Estimates for ideal, clean interfaces

Fm-3m YH2(111) on top of P63/mmc Cd(10-11) by ML-estimated r2SCAN+rVV10 → ideal work of separation 1.37 J m⁻²
Fm-3m ScSe(100) on top of Pnnm PtGe2(110) by ML-estimated r2SCAN+rVV10 → ideal work of separation 1.42 J m⁻²
I41/amd WB(001) on I41/amd HfSiO4(100) by ML-estimated r2SCAN+rVV10 (remark: this method failed a lab check: work of separation) → ideal work of separation 1.19 J m⁻²
Ir(001) on TiO2(001) (anatase structure) by ML-estimated r2SCAN+rVV10 (remark: this method failed a lab check: a work of adhesion's change between two substrates) → ideal work of separation 1.77 J m⁻²